- amorphous In0.22Ge0.46Se0.32: ML-r²SCAN (remark: a learned potential made the glass) total dielectric constant (electronic + ionic) 26.2
- amorphous Ta0.72Nb0.11Ge0.1Bi0.07O2.38: ML-r²SCAN (remark: a learned potential made the glass) total dielectric constant (electronic + ionic) 18.5
- amorphous Ta0.53Hf0.29Zr0.18O2.27: ML-r²SCAN (remark: a learned potential made the glass) total dielectric constant (electronic + ionic) 19.3
- amorphous La64Si29Ti7 oxide: ML-r²SCAN (remark: a learned potential made the glass) total dielectric constant (electronic + ionic) 18.7